ML estimates for possibly hypothetical materials.

crystal	functional	remark	unrelaxed work of separation [J/m²]
crystalline NbTiN2 on amorphous HfSiO4 with 2 O/nm² between them	ML-r²SCAN	a learned potential made the glass	2.2
largely disordered Lu<sub>3</sub>Nb on HfSiO<sub>4</sub>	ML-r²SCAN	a learned potential made the glass	3.9
Mg<sub>3</sub>Be on SiO<sub>2</sub>	ML-r²SCAN	a learned potential made the glass	1.2
largely disordered Ni<sub>3</sub>Al on Al<sub>2</sub>O<sub>3</sub>, interfacial oxygen 4.5 nm⁻²	ML-r²SCAN	a learned potential made the glass	2.9
PtAu on HfSiO<sub>4</sub>	ML-r²SCAN	a learned potential made the glass	0.4
crystalline Ru3Hf on amorphous Al2O3	ML-r²SCAN	a learned potential made the glass	2.9
largely disordered Zn3Ir on amorphous HfSiO4	ML-r²SCAN	a learned potential made the glass	1.0
largely disordered ReTl on HfSiO<sub>4</sub>	ML-r²SCAN	a learned potential made the glass	0.4
crystalline Au<sub>3</sub>Ni on HfO<sub>2</sub>, interfacial oxygen 2 nm⁻²	ML-r²SCAN	a learned potential made the glass	1.8
crystalline Ni<sub>3</sub>Al on Al<sub>2</sub>O<sub>3</sub>, interfacial oxygen 2 nm⁻²	ML-r²SCAN	a learned potential made the glass	2.0
crystalline NbTiN<sub>2</sub> on Al<sub>2</sub>O<sub>3</sub>, interfacial oxygen 7 nm⁻²	ML-r²SCAN	a learned potential made the glass	3.9
Ru<sub>3</sub>Pt on ZrO<sub>2</sub>	ML-r²SCAN	a learned potential made the glass	2.0
Hf<sub>3</sub>Pb on Al<sub>2</sub>O<sub>3</sub>	ML-r²SCAN	a learned potential made the glass	1.5
crystalline Mo<sub>3</sub>NbN<sub>4</sub> on HfO<sub>2</sub>	ML-r²SCAN	a learned potential made the glass	2.2
Re3Ru on amorphous HfO2	ML-r²SCAN	a learned potential made the glass	2.4
Re on amorphous HfO2 with 4.5 O/nm² between them	ML-r²SCAN	a learned potential made the glass	2.6
crystalline CuWC<sub>2</sub> on HfSiO<sub>4</sub>, interfacial oxygen 4.5 nm⁻²	ML-r²SCAN	a learned potential made the glass	1.6
Re<sub>3</sub>Rh on Al<sub>2</sub>O<sub>3</sub>	ML-r²SCAN	a learned potential made the glass	1.8
Y<sub>3</sub>Sr on HfO<sub>2</sub>	ML-r²SCAN	a learned potential made the glass	3.4
PdSc on Al<sub>2</sub>O<sub>3</sub>, interfacial oxygen 7 nm⁻²	ML-r²SCAN	a learned potential made the glass	3.4
Cd<sub>3</sub>Os on HfO<sub>2</sub>	ML-r²SCAN	a learned potential made the glass	0.7
AlLa on ZrO<sub>2</sub>	ML-r²SCAN	a learned potential made the glass	3.1
crystalline Zn<sub>3</sub>NiC<sub>4</sub> on Al<sub>2</sub>O<sub>3</sub>	ML-r²SCAN	a learned potential made the glass	1.4
Ba<sub>3</sub>Ti on SiO<sub>2</sub>	ML-r²SCAN	a learned potential made the glass	3.0
YW on amorphous Al2O3	ML-r²SCAN	a learned potential made the glass	3.2
crystalline Ti<sub>3</sub>Os on HfO<sub>2</sub>	ML-r²SCAN	a learned potential made the glass	4.3
crystalline ZrTi on HfO<sub>2</sub>, interfacial oxygen 7 nm⁻²	ML-r²SCAN	a learned potential made the glass	3.3
Ga<sub>3</sub>Au on Al<sub>2</sub>O<sub>3</sub>	ML-r²SCAN	a learned potential made the glass	0.8
Y<sub>3</sub>Zr on ZrO<sub>2</sub>, interfacial oxygen 4.5 nm⁻²	ML-r²SCAN	a learned potential made the glass	4.5
Fe<sub>3</sub>Zr on Al<sub>2</sub>O<sub>3</sub>	ML-r²SCAN	a learned potential made the glass	2.9
Hf<sub>3</sub>Si on HfO<sub>2</sub>	ML-r²SCAN	a learned potential made the glass	3.5
Bi<sub>3</sub>Nb on HfO<sub>2</sub>	ML-r²SCAN	a learned potential made the glass	0.2